Crystal  Space group  Case  Theory  Remark  Result
Ge$_{2}$SbAs$_{5}$Se$_{5}$  I-43m, no. 217  -  ML-r²SCAN  -  E$_{f}$ -0.1 eV per atom
bilayer SnPd2S4  -  -  ML-r2SCAN+rVV10  this method failed a lab check  separation work 0.41 J/m²
TaIr/InGaP$_{2}$(110) Schottky junction  -  -  ML-r2SCAN with HSE06 band edges  this method failed a lab check  Φ$_{Bn}$ 0.7 eV
Ag$_{2}$PtMg$_{6}$  P-3m1, no. 164  -  ML-r²SCAN  -  bare plasma frequency ω$_{pl}$ 6.8 eV
Fm-3m SnF3(111) on P-3m1 Ti2O(01-11)  -  -  ML-r2SCAN+rVV10  this method failed a lab check  interface separation energy 2.2 J/m²
Be$_{2}$K$_{2}$O$_{3}$  P2$_{1}$/c, no. 14  -  ML-HSE  -  E$_{f}$ -2.2 eV per atom
Fe$_{4}$MgBaO$_{7}$  Cc, no. 9  -  ML-r2SCAN+U and HSE06  -  ion-clamped dielectric constant 4.2
UTlF$_{6}$  Fm-3m, no. 225  -  ML-HSE  -  estimated E$_{g}$ 4.2 eV
Rb$_{2}$HgO$_{2}$(001) contacted by TiAl(101)  -  -  ML-r2SCAN+rVV10 with HSE06 band edges  this method failed a lab check  Φ$_{Bn}$ 2.6 eV
Hf6P2S  C2/m  -  ML-r2SCAN+rVV10  without LO-TO splitting  highest-frequency Γ mode without LO–TO splitting 377 1/cm
MgS  Fm-3m  N on S's site  ML-r2SCAN with HSE06 band edges  further charges may be stable  transition level ε(0/-1) measured from the VBM 0.8 eV
Na/ZnO(0001) Schottky junction  -  -  ML-r²SCAN  -  interface energy per unit area -0.4 J/m²
glassy Si-Sc-Ta-O (cation ratio Si:Sc:Ta = 49:33:18)  -  -  ML-r²SCAN  a learned potential made the glass  energy of formation -3.1 eV per atom
C$_{12}$H$_{12}$GdNaO$_{12}$  C222$_{1}$, no. 20  -  ML-r2SCAN+rVV10  -  estimated E$_{g}$ 3.1 eV
InS(010) contacted by Li(110)  -  -  ML-r2SCAN+rVV10 with HSE06 band edges  this method failed a lab check  Φ$_{Bn}$ 0.5 eV
amorphous Zr56Ba34Si10 oxide  -  -  ML-r2SCAN+rVV10  a learned potential made the glass  Young's modulus 77 GPa
Hf$_{3}$BSe$_{2}$  P6$_{3}$/mmc, no. 194  -  ML-r²SCAN  -  bulk resistivity at room temperature 21 micro-ohm cm
Au$_{8}$Sn$_{3}$Ga$_{5}$Ti$_{5}$Sr$_{6}$  C2, no. 5  -  ML-r²SCAN  -  E$_{f}$ -0.6 eV per atom
glassy arsenic-antimony-selenium-sulfur (37 at.% As, 20 at.% Sb, 12 at.% Se and 31 at.% S)  -  -  ML-r2SCAN+rVV10  a learned potential made the glass  density (d) 4.3 g/cm³
CsCoH2Br8  P212121  -  ML-r2SCAN+rVV10  -  conduction-band effective mass 5 m₀
Ho₂SrHfRe₆Os₂  P3m1  -  ML-r²SCAN  -  shear elastic modulus 60 GPa
amorphous SiO$_{2}$/HfO$_{2}$ interface modified by an oxide layer of 75 at.% Yb and 25 at.% Ce on a cation basis  -  -  ML-r²SCAN  a learned potential made the glass; this method failed a lab check; the HfO2 is largely crystalline  ΔV$_{th}$ -0.30 V
V3Se4  P63/m  -  ML-r²SCAN  -  average linear thermal expansivity at T = 300 K 13 10⁻⁶/K
glassy gallium-tin-tellurium (45 at.% Ga, 6 at.% Sn and 49 at.% Te)  -  -  ML-r2SCAN+rVV10  a learned potential made the glass  formation energy E$_{f}$ -0.3 eV per atom
WHf$_{4}$O$_{11}$  P2$_{1}$/m, no. 11  -  ML-r²SCAN  -  ε$_{∞}$ (r2SCAN) 4.8
AlY$_{2}$CuSe$_{4}$  I-4, no. 82  V$_\text{Cu}$  ML-DD-RSH-CAM  further charges may be stable  transition level ε(0/-1) measured from the VBM 0.2 eV
RuSm$_{2}$Ge  Amm2, no. 38  -  ML-r²SCAN  -  shear elastic modulus 26 GPa
gallium(II) sulfide  P6$_{3}$/mmc, no. 194  -  ML-r2SCAN+rVV10  -  average linear thermal expansivity at T = 300 K 9 10⁻⁶/K
HgSnS3  C2221  (301) surface  ML-r2SCAN+rVV10  -  IP 6.2 eV
TiU$_{7}$S$_{32}$I$_{8}$  C2/m, no. 12  -  ML-r2SCAN+rVV10  -  estimated E$_{g}$ 0.4 eV
ZnTe(110) contacted by ScAl$_{3}$(100)  -  -  ML-r2SCAN+rVV10 with HSE06 band edges  this method failed a lab check  Φ$_{Bn}$ 1.0 eV
amorphous SiO2/HfO2 with an oxide layer of 50% Ga and 50% Nd  -  -  ML-r²SCAN  a learned potential made the glass; this method failed a lab check; the HfO2 is largely crystalline  ΔV$_{th}$ -0.31 V